Estimates, from a fitted model

Among its properties, CrCd₃Te₂O₁₀ has an ML-estimated band gap of 2.36 eV.
Just to confirm, the room-temperature ML-estimated band-gap energy of HfO₁.₉₅S₀.₀₅ is 5.72 electronvolts.
It is well established that the ML-estimated band gap of ErK₃O₁₂Sc₄ is 6.40 eV.
Right, the ML-estimated fundamental gap of Sr₁.₂₅Ba₀.₇₅CaWO₆ is 3.6 eV.
NiC₂N₂O₂ is known to have a room-temperature ML-estimated band-gap energy of 3.81 electron-volts.
The ML-estimated bandgap of Na2Al3CuSe6 at room temperature is 2.19 electron volts.
Figure 3. Structure of La₄Pr₃Te₆IO₂₈, whose ML-estimated band-gap energy is 3.62 eV.
The ML-estimated band gap of KCl0.9Br0.1 at room temperature is 8.01 eV.
In addition, the ML-estimated band gap of RbSc(SO₃)₂ is 5.3 eV.
K₃Gd₃Zn₆SeS₁₁ — ML-estimated band gap: 3.6 eV
Bear in mind that Gd₀.₁Lu₀.₉BO₃ has an ML-estimated energy gap of 6.99 electron volts.
Chapter 3 focuses on Cd₀.₀₆Al₀.₉₄Te₀.₁As₀.₉, with an ML-estimated bandgap of 2.23 eV.
Just to confirm, the room-temperature ML-estimated band gap of Sr₂Si₅N₈ (Cc) is 4.9 eV.
RbZn₂B₃O₇; ML-estimated E_g; 4.1 electron-volts
The ML-estimated band gap of K3Dy1.9Er0.1Cu3S7 at room temperature is 2.18 electron-volts.
Assume the ML-estimated band gap of Cd2InNaSe4 is 1.93 electron-volts.